Values estimated by a neural network:

[ML-r2SCAN+rVV10] Sr2CuC3 in C2/m, #12: formation energy = -0.1 eV/atom